Surrogate-model predictions

Crystal  Method  Remark  Result
InI(111) (Cmcm) grown on La$_2$O$_2$S(01$\bar{1}$1) (P$\bar{3}$m1)  surrogate r²SCAN+rVV10  -  work of separation per unit area 0.39 J/m2
CrN(100) (Fm$\bar{3}$m) grown on ScF$_3$(110) (Pm$\bar{3}$m)  surrogate r²SCAN+rVV10  -  work of separation per unit area 0.96 J/m2
Fm-3m Ag(100) on Pm-3m RuAl(110)  surrogate r²SCAN+rVV10  -  work of separation per unit area 2.86 J/m2
TaNi$_3$(010) (Pmmn) grown on Cu$_2$HgSiTe$_4$(001) (I$\bar{4}$2m)  surrogate r²SCAN+rVV10  this method failed a lab check: work of separation  work of separation per unit area 2.85 J/m2
Ti(10$\bar{1}$0) (P6$_3$/mmc) grown on InGaO$_3$(0001) (P6$_3$/mmc)  surrogate r²SCAN+rVV10  this method failed a lab check: work of separation  work of separation per unit area 5 J/m2
MnBi(10$\bar{1}$0) (P6$_3$/mmc) grown on Zn$_2$SnO$_4$(100) (Imma) [spinel (110)]  surrogate r²SCAN+rVV10  this method failed a lab check: work of separation  work of separation per unit area 1.79 J/m2
HfO$_2$(010) (Pbca) grown on BiGaO$_3$(100) (Pcca)  surrogate r²SCAN+rVV10  -  work of separation per unit area 2.24 J/m2
TbMg(110) (Pm$\bar{3}$m) grown on TiN(100) (Fm$\bar{3}$m)  surrogate r²SCAN+rVV10  -  work of separation per unit area 1.88 J/m2
Si$_3$N$_4$(10$\bar{1}$0) (P31c) grown on NaMgF$_3$(001) (Pnma)  surrogate r²SCAN+rVV10  -  work of separation per unit area 2.29 J/m2
SrPd$_2$(110) (Fd$\bar{3}$m) grown on RhTe(10$\bar{1}$0) (P6$_3$/mmc)  surrogate r²SCAN+rVV10  -  work of separation per unit area 1.81 J/m2
Fm-3m Rh(100) on Fm-3m Li2Te(111)  surrogate r²SCAN+rVV10  this method failed a lab check: work of separation  work of separation per unit area 1.46 J/m2
V$_8$N(110) (P4$_2$/mnm) grown on LiI(100) (Fm$\bar{3}$m)  surrogate r²SCAN+rVV10  this method failed a lab check: work of separation  work of separation per unit area 0.89 J/m2
CuAu(101)/NbB(010) (CrB structure)  surrogate r²SCAN+rVV10  this method has passed no lab check, and failed one on pairs that react  interface separation energy 3.51 J/m2
Ir(111) (Fm$\bar{3}$m) grown on Mo$_2$C(010) (Pbcn)  surrogate r²SCAN+rVV10  -  work of separation per unit area 5.4 J/m2
P213 PtAl(111) on I4/mmm In(101)  surrogate r²SCAN+rVV10  -  work of separation per unit area 2.43 J/m2
YPt$_2$(110) (Fd$\bar{3}$m) grown on Pt$_3$Ge(112) (I4/mcm)  surrogate r²SCAN+rVV10  -  work of separation per unit area 4.12 J/m2